Estimates, from a fitted model

Columns: ML-estimated T_m [kelvins]; ML-estimated shear modulus [gigapascals]; ML-estimated bulk modulus [GPa]; ML-estimated formation enthalpy [eV/atom]
V-Mo compound V$_{8}$Mo$_{3}$ | 2072 48 194 -0.08
barium titanium oxide (Ba$_{3}$TiO$_{6}$) | 1883 37 83 -3.08
ZrSb$_{2}$I$_{2}$Br$_{4}$Cl$_{16}$ | 414 5.1 9.4 -0.86
strontium silicide (SrSi$_{3}$) | 1228 40 60 -0.29
Sb$_{0.95}$As$_{0.05}$ | 776 23 40.5 -0.03
Sb$_{4}$IrOs$_{3}$O$_{14}$ | 1304 48 92 -1.25
potassium molybdenum platinum bromide (K$_{10}$Mo$_{3}$Pt$_{2}$Br$_{26}$) | 695 6.9 13.7 -1.29
BaGa3 | 1056 28 43.8 -0.43
K3AlO3 | 1244 19 48.8 -2.32
CsPd | 802 7.0 18.9 -0.08
Li3Er3Re2O13 | 1553 60 113 -2.73
hafnium selenide (Hf$_{2}$Se$_{3}$) | 1948 40 73 -1.47
Te$_{0.7}$Se$_{0.3}$ | 654 15 19.3 -0.03
Gd-Ir compound GdIr$_{3}$ | 2181 63 200 -0.56
chromium gallium sulfide (CrGa$_{2}$S$_{4}$) | 1404 23 37.8 -0.93
potassium cadmium chloride (K$_{2}$CdCl$_{4}$) | 818 9 18.8 -1.91
Ga0.9In1.1Se3 | 1125 17 36.3 -0.72
hexagonal Zr-Cu compound ZrCu$_{2}$ (P6$_{3}$/mmc, hexagonal) | 1316 46 124 -0.18
molybdenum silicide (MoSi) | 2253 130 224 -0.42
lithium germanide (Li$_{5}$Ge$_{3}$) | 1026 28 38.9 -0.33
holmium tantalum selenide (HoTaSe$_{4}$) | 1618 23 47.3 -1.33
BBr4Na | 416 4.6 10.2 -1.06
rhombohedral Mg-Nb compound Mg$_{7}$Nb$_{6}$ (R$\bar{3}$m, rhombohedral) | 1369 45 90 0.03
Al-Au compound AlAu | 1170 42 124 -0.41
sodium neodymium bromide (Na$_{3}$NdBr$_{6}$) | 833 8 17.0 -1.99
IrI3 | 829 13 22.8 -0.22
monoclinic praseodymium bromide (Pr$_{6}$Br$_{7}$) (C2/m, monoclinic) | 1254 15 30.3 -1.68
orthorhombic hafnium copper silicide (HfCuSi) (Pnma, orthorhombic) | 1963 90 151 -0.64
TlAgS2 | 885 14 45.5 -0.19
cerium silicide (Ce$_{3}$Si) | 1270 24 37.7 -0.49
NbPCl$_{8}$ | 389 5.8 9.3 -1.11
Sr$_{3}$GeO$_{5}$ | 2109 44 74 -2.91